These calculated values have been blurred a little, so none is exact

approximate HSE06 gives C on the B site in h-BN a 0/-1 level, VBM-referenced of 4.94 eV.

approximate HSE06 predicts that the N-on-O substitution with substitutional N on the O site as its nearest neighbour in crystalline InGaZnO4, with Ga and Zn ordered in rows (remark: N_O–N_O(+3) may not be converged) has a transition level for +3/+2 relative to the VBM of 1.89 eV.

approximate HSE06 predicts that N on O's site next to Zn on Al's site in corundum (Al2O3) (remark: N_O–Zn_Al(+4) may not be converged; the host may rearrange around N_O–Zn_Al(+3)) has a transition level above valence band (+4/+3) of -0.09 eV.

approximate HSE06 predicts that B substituting for C as a nearest neighbour of B at a site normally held by C in 4H-SiC (remark: B_C–B_C(+4) may not be converged; at or just beyond a band edge in HSE06) has a E(+4/+1) − E_VBM of 0.16 eV.